ML-RPBE predicts that the (114) surface plane of orthorhombic Au₄Ca₃Ge₄ (Immm, No. 71) has an E_ads of OH (RPBE) of -0.9 eV.
ML-r2SCAN+rVV10 with HSE06 band edges gives Cu3Au(111) on Y2SiO5(−111) (X2 oxyorthosilicate structure) a Schottky barrier to the conduction band of 3.2 eV.
ML-r2SCAN predicts that amorphous Co77Sc13Si10 oxide (remark: a learned potential made the glass) has a static k value of 13.
an ML model of a dielectric-dependent hybrid + SOC predicts that the PbSnO₃–LaScO₃ heterointerface, (001) orientation, at the in-plane lattice constant of LaInO₃ (remark: this method failed a lab check) has a valence band offset (PbSnO₃ relative to LaScO₃) of 0.5 eV.
ML-r2SCAN predicts that the (211) surface plane of tetragonal MoO₅Tl₄ (I4̄, No. 82) has a ΔE_NH₃* (r2SCAN) of -0.7 eV.
ML-r2SCAN+rVV10 gives a LiPb(011̄2)/Pt₂Si₃(101̄0) junction (remark: this method failed a lab check) a work per unit area to separate the interface into two free surfaces of 1.5 J/m2.
ML-r2SCAN+rVV10 gives amorphous Hf53Si31Zr16 oxide (remark: a learned potential made the glass) a mass density (ρ) of 6.5 g/cc.
ML-r2SCAN predicts that triclinic Ag₉In₃Pd₄Zn₅ (P1, No. 1) has a bulk modulus of 110 GPa.